Estimates for ideal, clean interfaces

According to ML-estimated r2SCAN+rVV10, Y2C(0001) (R-3m) covered by ZrRh3(111) (Pm-3m) has a work of separation of 3.51 J/m2.
According to ML-estimated r2SCAN+rVV10, Im-3m Mo(111) on R-3m MoB2(10-14) has a work of separation of 4.04 J/m2.
According to ML-estimated r2SCAN+rVV10, AlInN2(010) (Pmc21) [wurtzite (10-10)] covered by AlGa3N4(010) (Cm) [wurtzite (11-20)] has a work of separation of 1.99 J/m2.
According to ML-estimated r2SCAN+rVV10, Pm-3m YbIn(100) on F-43m ZrCoBi(100) (remark: this method failed a lab check: work of separation) has a work of separation of 2.06 J/m2.